Properties predicted by machine learning for possibly hypothetical materials

When the hexagonal MoTe2(0001)/orthorhombic Ag5SbS4(110) interface, fit 2 is calculated with ML-r2SCAN+rVV10 with HSE06 band edges, the valence-band edge of the film above that of the substrate is 0.68 eV.
We ran ML-r2SCAN+rVV10 with HSE06 band edges on P-4m2 CdZnTe2(100) [zincblende (110)] on R-3m TlBiS2(01-12) and found that its valence-band edge of the film above that of the substrate is 0.15 eV.
We ran ML-r2SCAN+rVV10 with HSE06 band edges on the monoclinic Ba3P14(010)/tetragonal KAgO(101) interface and found that its valence-band edge of the film above that of the substrate is 0.03 eV.
When the rhombohedral AgInO2(01-12)/orthorhombic Zn2SnO4(100) [spinel (110)] interface is calculated with ML-r2SCAN+rVV10 with HSE06 band edges, the valence-band edge of the film above that of the substrate is 0.71 eV.
We ran ML-r2SCAN+rVV10 with HSE06 band edges on the tetragonal CuAlS2(110)/cubic InP(100) interface and found that its valence-band edge of the film above that of the substrate is -0.45 eV.
We ran ML-r2SCAN+rVV10 with HSE06 band edges on P42/mbc PdSe(100) on R-3m La2GeI2(0001) and found that its valence-band edge of the film above that of the substrate is -0.35 eV.
When the orthorhombic SrCO3(101)/orthorhombic Cd2GeAs4(001) interface is calculated with ML-r2SCAN+rVV10 with HSE06 band edges, the valence-band edge of the film above that of the substrate is -2.76 eV.
When the hexagonal K3P(0001)/tetragonal CdZnTe2(100) [zincblende (110)] interface is calculated with ML-r2SCAN+rVV10 with HSE06 band edges, the valence-band edge of the film above that of the substrate is 1.02 eV.
We ran ML-r2SCAN+rVV10 with HSE06 band edges on Fm-3m CaF2(111) on P-4m2 AlInP2(100) [zincblende (110)], fit 3 and found that its valence-band edge of the film above that of the substrate is -5.45 eV.
When P43212 ZnP2(001) on Fd-3m Si(110) is calculated with ML-r2SCAN+rVV10 with HSE06 band edges, the valence-band edge of the film above that of the substrate is -0.68 eV.
When the half-Heusler DyNiSb(100)/monoclinic Ga2O3(100) interface is calculated with ML-r2SCAN+rVV10 with HSE06 band edges (remark: 4f levels left out), the valence-band edge of the film above that of the substrate is 4.05 eV.
We ran ML-r2SCAN+rVV10 with HSE06 band edges on the delafossite CuCrO2(1-102)/half-Heusler DyNiSb(100) interface (remark: 4f levels left out) and found that its valence-band edge of the film above that of the substrate is -1.75 eV.
When the hexagonal K3P(0001)/cubic Ge(100) interface is calculated with ML-r2SCAN+rVV10 with HSE06 band edges, the valence-band edge of the film above that of the substrate is -0.76 eV.
When the c-BN(100)/tetragonal RuIn3(100) interface is calculated with ML-r2SCAN+rVV10 with HSE06 band edges, the valence-band edge of the film above that of the substrate is -2.24 eV.
When the cubic Ca3BiN(110)/hexagonal WSe2(0001) interface is calculated with ML-r2SCAN+rVV10 with HSE06 band edges, the valence-band edge of the film above that of the substrate is 1.42 eV.
When the hexagonal SrP(10-10)/tetragonal ZnSnP2(100) interface is calculated with ML-r2SCAN+rVV10 with HSE06 band edges, the valence-band edge of the film above that of the substrate is 0.10 eV.